Surrogate-model predictions

Formula; Symmetry; System; Method; Remark; Result
zinc-blende SiGe; F-43m; Be on Si's site next to Sn on Si's site, an ordered alloy; ML-HSE06; -; pairing energy (> 0 is attractive) for Be(Si)′′ + Sn(Si)× -> (Be(Si)-Sn(Si))′′ 0.05 eV
aluminium nitride; -; Fe–O complex (Fe(Al)–O(N)); surrogate HSE06; -; pairing energy (> 0 is attractive) for neutral defects 3.11 eV
3C-carborundum; -; diffusion of the Mg(Si)-V(Si) complex, triply negative; ML-predicted r2SCAN; -; migration barrier 3.84 eV
YOF; R-3m; Ar migration by the interstitial mechanism, rhombohedral, charge 0; ML-r2SCAN; -; migration barrier 1.39 eV
wurtzite ZnO; P63mc; Si on Zn's site next to interstitial Be; estimated HSE06; -; pairing energy (> 0 is attractive) for Fermi level at the valence band maximum -1.74 eV
A-type lanthanum(III) oxide; -; Ag–C complex (Ag(La)–C(O)); estimated HSE06; shallow levels aren't counted; (-2/-3) triple acceptor level below the conduction band 1.73 eV
2H-WS2; P63/mmc; Ge on W's site next to Si on W's site; ML-estimated HSE06; shallow levels aren't counted; (-2/-3) triple acceptor level above the valence band 1.35 eV
elemental silicon; -; S–Li complex (S(Si)–Li(i)); ML-predicted HSE06; -; pairing energy (> 0 is attractive) for S(Si)• + Li(i)• -> (S(Si)-Li(i))•• -0.16 eV
cubic diamond (carbon); -; Si–C complex (Si(C)–C(i)); ML-estimated HSE06; -; pairing energy (> 0 is attractive) for Si(C)× + C(i)′ -> (Si(C)-C(i))′ 2.11 eV
CaF2; Fm-3m; Pd migration by the interstitial mechanism, fluorite-type, charge 0; estimated r2SCAN; -; migration barrier 0.77 eV
alpha-aluminium oxide; R-3c; Li–S complex (Li(Al)–S(O)); estimated HSE06; -; pairing energy (> 0 is attractive) for Li(Al)× + S(O)•• -> (Li(Al)-S(O))•• 4.31 eV
bixbyite In2O3; Ia-3; C on O's site next to Sb on In's site; ML-HSE06; -; pairing energy (> 0 is attractive) for C(O)•• + Sb(In)•• -> (C(O)-Sb(In))•••• -0.84 eV
m-hafnium dioxide; -; P–vacancy complex (P(Hf)–V(O)); ML-estimated HSE06; shallow levels aren't counted; (-4/-5) transition level above the valence band 5.53 eV
indium(III) phosphide; -; C–Nb complex (C(P)–Nb(In)); ML-predicted HSE06; -; pairing energy (> 0 is attractive) for neutral defects 1.47 eV
ceria (cerium(IV) oxide); Fm-3m; C–Sb complex (C(O)–Sb(Ce)); ML-HSE06; -; pairing energy (> 0 is attractive) for C(O)•••• + Sb(Ce)• -> (C(O)-Sb(Ce))••••• 0.81 eV
hafnon (hafnium orthosilicate); -; P–W complex (P(Si)–W(Hf)); surrogate HSE06; shallow levels aren't counted; (+3/+2) triple donor level above the valence band 2.51 eV
indium gallium zinc oxide; P2/m; Ca–O complex (Ca(Ga)–O(i)), ordered mixed crystal; ML-predicted HSE06; shallow levels aren't counted; (+2/+1) double donor level above the valence band 0.15 eV
antiferrodistortive strontium titanium oxide; -; Al–Y complex (Al(Sr)–Y(Sr)); ML-HSE06; -; pairing energy (> 0 is attractive) for Al(Sr)• + Y(Sr)• -> (Al(Sr)-Y(Sr))•• -0.1 eV
Nb; Im-3m; N migration by the vacancy mechanism, bcc, on Nb's site, paired with a vacancy of Nb; ML-r2SCAN; -; migration barrier 1.29 eV
monoclinic ZrO2; P21/c; C on O's site next to Te on O's site; ML-HSE06; -; pairing energy (> 0 is attractive) for C(O)•••••• + Te(O)•• -> (C(O)-Te(O))•••••••• -0.56 eV
low quartz (silicon dioxide); -; Be–Sb complex (Be(Si)–Sb(Si)); ML-predicted HSE06; shallow levels aren't counted; (0/-1) acceptor level above the valence band 2.06 eV
cubic Y2O3; Ia-3; Ti on Y's site next to interstitial Co; surrogate HSE06; shallow levels aren't counted; (-1/-2) double acceptor level above the valence band 5.44 eV
gallium(III) nitride; -; Ge–Ga complex (Ge(Ga)–Ga(i)); ML-HSE06; -; pairing energy (> 0 is attractive) for neutral defects 0.37 eV
germanium; -; Si–K complex (Si(Ge)–K(i)); ML-estimated HSE06; -; pairing energy (> 0 is attractive) for Fermi level at the valence band maximum 0.03 eV
molybdenum; -; diffusion of the Cl(Mo)-V(Mo) complex; estimated r2SCAN; -; migration barrier 1.37 eV
2H-molybdenum(IV) sulfide; P63/mmc; C–Co complex (C(S)–Co(i)); ML-predicted HSE06; shallow levels aren't counted; (+1/0) donor level above the valence band 0.23 eV
zinc-blende GaP; F-43m; Ti on Ga's site next to interstitial Ni; estimated HSE06; -; pairing energy (> 0 is attractive) for Fermi level in the middle of the gap 0.31 eV
rutile germanium oxide; P42/mnm; Cd–Mg complex (Cd(Ge)–Mg(Ge)); ML-estimated HSE06; shallow levels aren't counted; (-1/-2) double acceptor level below the conduction band 2.36 eV
zinc-blende GaSb; F-43m; Y on Ga's site next to a vacancy of Sb; estimated HSE06; shallow levels aren't counted; (+1/-1) transition level below the conduction band 0.42 eV
rock-salt titanium monocarbide; -; diffusion of the Au(Ti)-V(Ti) complex; ML-predicted r2SCAN; -; migration barrier 5.4 eV
hafnium zirconate; Pc; In–Sr complex (In(Zr)–Sr(Hf)), ordered mixed crystal; surrogate HSE06; -; pairing energy (> 0 is attractive) for In(Zr)′ + Sr(Hf)× -> (In(Zr)-Sr(Hf))′ 0.4 eV
zinc-blende AlAs; F-43m; Ag on Al's site next to Zr on Al's site; surrogate HSE06; -; pairing energy (> 0 is attractive) for Ag(Al)× + Zr(Al)• -> (Ag(Al)-Zr(Al))• 0.2 eV